Surrogate-model predictions

Task: estimate the estimated r2SCAN+rVV10 result for Ibam V6Si5(010) on Pm-3m HoMg(100).
Answer: interfacial work of separation 3.2 J/m^2

Task: estimate the estimated r2SCAN+rVV10 result for P6_3/mmc Be(0001)/P6_3/mmc Ti3AlC2(0001).
Answer: interfacial work of separation 4.39 J/m^2